{"formula": "CuNd4Ge2Se6O5", "sg": "C2/c, monoclinic", "case": "calculated at 300 K", "xc": "ML-r²SCAN", "isotopically pure lattice thermal conductivity [W/m·K]": 1.25}
{"formula": "Sr4BiPO", "sg": "I4mm", "case": "at 300 K", "xc": "ML-r2SCAN+rVV10", "isotopically pure lattice thermal conductivity [W/m·K]": 1.62}
{"formula": "MgCuGe2O6", "sg": "C2/c, monoclinic", "case": "calculated at 300 K", "xc": "ML-r²SCAN", "isotopically pure lattice thermal conductivity [W/m·K]": 7.5}
{"formula": "NaHfGa9Cu4P6Se9", "sg": "P-1", "case": "at 300 K", "xc": "ML-r²SCAN", "isotopically pure lattice thermal conductivity [W/m·K]": 2.30}
{"formula": "potassium dysprosium cadmium telluride KDyCdTe3", "sg": "Cmcm, orthorhombic", "xc": "ML-r2SCAN+rVV10", "average LTC at 300 K excluding isotope scattering, from r2SCAN Boltzmann transport calculations [W/m·K]": 0.99}
{"formula": "magnesium manganese oxide MgMn4O8", "sg": "Pbam, orthorhombic", "case": "calculated at 300 K", "xc": "ML-r2SCAN+U", "isotopically pure lattice thermal conductivity [W/m·K]": 12.6}
{"formula": "rubidium zinc bromide RbZnBr3", "sg": "C2/c, monoclinic", "case": "calculated at 300 K", "xc": "ML-r2SCAN+rVV10", "isotopically pure lattice thermal conductivity [W/m·K]": 0.320}
{"formula": "ordered K3OBr0.5Cl0.5", "sg": "Cmmm, orthorhombic", "xc": "ML-r²SCAN", "average LTC at 300 K excluding isotope scattering, from r2SCAN Boltzmann transport calculations [W/m·K]": 0.75}
{"formula": "Ba4SeTe3", "sg": "Cmmm", "case": "at 300 K", "xc": "ML-r2SCAN+rVV10", "isotopically pure lattice thermal conductivity [W/m·K]": 5.2}
{"formula": "CsLiIn2Te4", "sg": "P3121", "xc": "ML-r2SCAN+rVV10", "average LTC at 300 K excluding isotope scattering, from r2SCAN Boltzmann transport calculations [W/m·K]": 0.71}
{"formula": "GaAl2Mg6As3O18", "sg": "R3, rhombohedral", "case": "calculated at 300 K", "xc": "ML-r²SCAN", "isotopically pure lattice thermal conductivity [W/m·K]": 12.7}
{"formula": "MnAg2GeS4", "sg": "Pna2_1, orthorhombic", "case": "temperature: 300", "xc": "ML-r2SCAN+rVV10", "average LTC at 300 K excluding isotope scattering, from r2SCAN Boltzmann transport calculations [W/m·K]": 0.56}